Neural-network predictions for materials that may not exist (not first-principles results):

I4/mmm TiAl3(101) on R-3c ZnCO3(10-14) by ML-r2SCAN+rVV10 with HSE06 band edges (remark: this method failed a lab check) → electron Schottky barrier 1.94 eV
Ni3Sn4 (100) (C2/m) contact on TbVO4 (100) (I4_1/amd) by ML-r2SCAN+rVV10 with HSE06 band edges (remark: this method failed a lab check; 4f levels left out) → electron Schottky barrier 0.40 eV